Estimated by a model fitted to DFT

| formula | space group | system | theory | result |
|---|---|---|---|---|
| ZnS | F-43m | As_S + V_S complex, q = -1, zinc-blende | ML-r2SCAN | migration enthalpy 2.67 eV |
| orthorhombic YF3 | - | 0 state of W_int | ML-predicted HSE06 | migration barrier 1.17 eV |
| InGaAs2 | P-4m2 | interstitial aluminum diffusion, ordered zinc-blende, charge +1 | ML-r2SCAN | migration barrier 0.95 eV |
| SiC | - | I_C bound to a nearest-neighbour C vacancy with charge -1, 3C | ML-estimated r2SCAN | migration barrier 4.79 eV |
| SiO2 | P3221 | Sb_i with charge +1, α-quartz | ML-HSE06 | activation energy for migration 0.5 eV |
| Sc2O3 | - | As on O moving with a neighbouring V_O [+1], bixbyite | surrogate r2SCAN | energy barrier for diffusion (excluding formation) 2.34 eV |
| SiGe | - | mobile interstitial Fe in the +3 charge state, ordered zinc-blende | ML-predicted HSE06 | migration barrier 0.93 eV |
| ZnTe | F-43m | palladium migration by the interstitial mechanism, zinc-blende, charge +1 | ML-HSE06 | migration enthalpy 0.27 eV |
| ZrO2 | P42/nmc | interstitial Cr atom with charge +3, tetragonal | ML-predicted r2SCAN | migration barrier 2.4 eV |
| HfO2 | Pca21 | migration of interstitial Pd, polar orthorhombic, charge +1 | surrogate r2SCAN | activation energy for migration 1.58 eV |
| diamond | - | K_C–V_C complex carrying total charge +1 | ML-r2SCAN | rate-limiting migration barrier 8.42 eV |
| BN | F-43m | +1 state of interstitially diffusing Co, zinc-blende | ML-predicted HSE06 | migration energy 1.35 eV |